Surrogate-model predictions

| formula | theory | remark | work of separation [J/m²] |
|---|---|---|---|
| CdO(100)/Sr3SiO(010) | estimated r²SCAN+rVV10 | - | 1.32 |
| LaOBr(001)/TlSe(211) | estimated r²SCAN+rVV10 | - | 0.21 |
| LiGa(110)/RuSb2(110) | estimated r²SCAN+rVV10 | this method failed a lab check: work of separation | 1.24 |
| Pm-3m ScPt3(100) on P-3m1 Sc2C(0001) | estimated r²SCAN+rVV10 | - | 4.8 |